Surrogate-model predictions

CuPd(110) on ReO3(110) (rhenium trioxide structure) / ML-predicted r²SCAN+rVV10 (remark: this method has passed no lab check, and failed one on pairs that react) / work of separation 0.91 J/m²
TaMoN (001) on a Rb2HgO2 (001) substrate / ML-predicted r²SCAN+rVV10 (remark: this method failed a lab check: work of separation) / work of separation 0.34 J/m²
Ta5N6 (0001) on a hexagonal La (0001) substrate / ML-predicted r²SCAN+rVV10 / work of separation 2.47 J/m²
YCu5 (10-10) on a ThRh3 (100) substrate / ML-predicted r²SCAN+rVV10 / work of separation 4.64 J/m²